Task: estimate the ML-r2SCAN meta-GGA result for Pd/diamond(110).
Answer: interfacial energy σ 3.78 J/m2

Q: What does ML-r2SCAN meta-GGA give for MgLa/CdTe(001)?
A: The interfacial energy σ is -1.74 J/m2.